Estimates, from a fitted model

compound | ML-estimated highest phonon frequency [cm⁻¹]
Hf$_{0.85}$Ti$_{0.15}$N$_{1.2}$, 732
KPbBr3, 151
Cd$_{2}$V$_{2}$Na$_{2}$Te$_{6}$O$_{19}$, 831
KEuO2, 450
CaV$_{2}$Mg$_{2}$O$_{8}$, 930
Al3Ge3Mo4Nd2, 377
Ba$_{3.9}$Ca$_{0.1}$In$_{2}$O, 247
Nb$_{4}$Te$_{12}$O, 384
Mg$_{2}$SiS$_{4}$ [Pnma], 559
Sn0.96Mn0.04O2, 787
NiFe$_{2}$S$_{3}$F$_{2}$, 491
Rb2Li2GeS4, 483
FeTaSe$_{4}$S, 359
ErS$_{4}$As, 435
Cs2CdP2O7 [C2/c], 1120
Sr$_{2}$Fe$_{0.64}$Ni$_{0.36}$SO$_{6}$, 1101
CuSr$_{2}$S$_{6}$Se, 433
CoCdCO3F, 1479
LuO$_{6}$, 1366
NaKF$_{3}$, 408
As$_{0.21}$Ru$_{1.79}$O$_{3}$ [P2$_{1}$/c], 730
Sr$_{0.16}$La$_{0.75}$Fe$_{0.84}$Ni$_{0.25}$O$_{3}$ [R$\bar{3}$c], 690
SbS, 302
Y$_{1.92}$Pr$_{0.08}$Si$_{2}$O$_{7}$, 1051
GdSi$_{3}$Au, 393
NaBrF$_{6}$, 598
Li$_{4}$SiO$_{4}$, 954
SiF, 630
AlSb0.77P0.23 [F-43m], 402
CoLaNS, 597
NbI$_{2}$O$_{6}$, 892
Ag2MnSnO4, 635